Nd3TaO4Cl6 (P63/m) was studied in ML-r2SCAN+rVV10, where its hole effective mass m$_{p}$* equals 3.11 m0.